crystal & symmetry & case & theory & remark & result \\
\hline
AlCdSSb & Pca2$_1$ & Se$_{\mathrm{S}}$ center, defect formation energy minimized over growth conditions & ML-r2SCAN with HSE06 band edges & further charges may be stable & defect formation enthalpy with the Fermi energy at midgap 0.0 eV \\
AlGeS$_3$Tl & P2$_1$/m & Cr$_{\mathrm{Al}}$ center, defect formation energy minimized over growth conditions & ML-r2SCAN with HSE06 band edges & further charges may be stable & defect formation enthalpy with the Fermi energy at midgap 0.1 eV \\
LaTe$_3$Y & Cmcm & La$_{\mathrm{i}}$ center, defect formation energy minimized over growth conditions & ML-r2SCAN+rVV10 with HSE06 band edges & further charges may be stable & defect formation enthalpy with the Fermi energy at midgap 2.1 eV \\
AgCd2AlS4 & I-42m & Fe on Cd's site, in the growth that favours it most & ML-r2SCAN with HSE06 band edges & further charges may be stable & defect formation enthalpy with the Fermi energy at midgap 0.2 eV \\
dicalcium stannide (Ca$_2$Sn) & Pnma & Nb$_{\mathrm{Ca}}$ center, defect formation energy minimized over growth conditions & ML-r2SCAN with HSE06 band edges & further charges may be stable & defect formation enthalpy with the Fermi energy at midgap 1.6 eV \\
Ba$_3$In$_2$P$_4$ & C2/c & H$_{\mathrm{i}}$ center, defect formation energy minimized over growth conditions & ML-r2SCAN+rVV10 with HSE06 band edges & further charges may be stable & defect formation enthalpy with the Fermi energy at midgap 1.0 eV \\
ZnSiP2 & I-42d & Si vacancy, in the growth that favours it most & ML-r2SCAN with HSE06 band edges & further charges may be stable & defect formation enthalpy with the Fermi energy at midgap 2.5 eV \\
BeGe$_2$MgP$_4$ & I$\bar{4}$ & Si$_{\mathrm{P}}$ center & an ML model of the study of a defect (r2SCAN, against HSE06's band edges) & further charges may be stable & mid-gap defect formation energy in the most favourable chemical-potential limit 1.9 eV \\